| compound | symmetry | case | theory | remark | result |
|---|---|---|---|---|---|
| a-La$_{29.4}$Mg$_{16.5}$O$_{41.1}$N$_{13}$ | - | - | ML-r²SCAN+rVV10 | a learned potential made the glass | Young's modulus E 81 GPa |
| Ba2AlNbO6 | Fm-3m | O migration by the vacancy mechanism, charge: -2, path: the easiest | ML-r²SCAN on a learned potential's paths | - | E$_{m}$ 1.0 eV |